Surrogate-model predictions

Crystal, Symmetry, System, Theory, Result
monoclinic HfO2, -, La on Hf's site next to Si on O's site, ML-predicted HSE06, binding energy (positive if they attract) (La_Hf(-1) + Si_O(+1) → La_Hf–Si_O(0)) 1.06 eV
4H-SiC, P63mc, N_Si-H_i pair, ML-predicted HSE06, "complex binding energy, N_Si(+1) + H_i(+1) → N_Si–H_i(+2) 0.91 eV"
cubic BN, -, single Sb atom replacing B in the first coordination shell of S on the N sublattice, ML-estimated HSE06, binding energy evaluated at the conduction band's bottom 2.52 eV
silicon, -, Se_Si substitution next to a Fe atom at an interstitial site, ML-predicted HSE06, pair binding energy at total charge 0 0.57 eV